Estimated by a model fitted to DFT

4H-SiC, Cl on C's site next to Sn on C's site by surrogate HSE06 => E_B (neutral) 0.17 eV
rutile SnO2, Sr at a site normally held by Sn paired with one Sr atom in place of a host Sn atom at nearest-neighbour distance by ML-predicted HSE06 => binding energy (positive if they attract) (Fermi level at the conduction band's bottom) -1.39 eV
bixbyite In2O3, Lu on In's site next to interstitial F by estimated HSE06 => binding energy (positive if they attract) (Lu_In(0) + F_i(-1) → Lu_In–F_i(-1)) 0.43 eV
bixbyite Sc2O3, As_Sc-C_i complex by surrogate HSE06 => binding energy with pair and constituents neutral 2.13 eV
cubic GaP, Cd_Ga-N_P complex by ML-HSE06 => complex binding energy for total charge -1 0.41 eV
monoclinic ZrO2, H atom at an interstitial site beside substitutional S on the O sublattice by surrogate HSE06 => binding energy of the +7 complex -0.68 eV
diamond, Cl_i defect adjacent to S on the C sublattice by ML-HSE06 => binding energy (positive if they attract) (S_C(0) + Cl_i(0) → S_C–Cl_i(0)) 2.31 eV
polar orthorhombic HfO2, Zr_Hf substitution beside In on the Hf site by surrogate HSE06 => pair binding energy at total charge 0 -0.01 eV
zinc-blende InP, B on In's site next to Sc on In's site by ML-predicted HSE06 => association energy for B_In(0) + Sc_In(0) → B_In–Sc_In(0) -0.01 eV
2H-WS2 in P63/mmc, Se on S's site next to a vacancy of W by ML-predicted HSE06 => fixed-charge binding energy (q = 0) 0.19 eV
wurtzite GaN in P63mc, nearest-neighbour configuration of one W atom in place of a host Ga atom and the Mn-on-Ga substitution by ML-estimated HSE06 => binding energy (positive if they attract) (Mn_Ga(0) + W_Ga(+2) → Mn_Ga–W_Ga(+2)) 1.03 eV
diamond cubic Si in Fd-3m, extra, interstitial Fe atom beside an extra, interstitial Cl atom by ML-estimated HSE06 => defect-pair binding energy for Cl_i(+1) + Fe_i(+1) → Cl_i–Fe_i(+2) 0.01 eV